Rough figures, taken from calculations and perturbed at random

Crystal & Case & Method & Remark & Binding energy (energy cost of separating the pair) for ($\mathrm{N_{O}}$–$\mathrm{Sn_{Hf}}$)$^{•••••}$ formed from $\mathrm{N_{O}}^{•••••}$ + $\mathrm{Sn_{Hf}}^{×}$ [eV] \\
\hline
monoclinic HfO$_2$ & Sn–N complex ($\mathrm{Sn_{Hf}}$–$\mathrm{N_{O}}$) & approximate HSE & the host may rearrange around N_O–Sn_Hf(+5); N_O(+5) may not be converged & -0.28 \\